Machine-learning estimates for real and hypothetical materials.

(101)-oriented Mn$_7$Pd$_9$ surface (I4/mmm, no. 139) by ML-DFT (r2SCAN) → surface energy 1.79 J m-2
Ca2Pt2Ga (P-4m2), (114) surface by ML-DFT (r2SCAN) → surface energy 0.94 J m-2
(010)-oriented Ca$_2$SiTe$_4$ surface (P2$_1$/m, no. 11) by ML-DFT (r2SCAN) → surface energy 0.24 J m-2
K2ZnTe2 (P42/mcm), (211) surface by ML-r2SCAN+rVV10 → surface energy 0.33 J m-2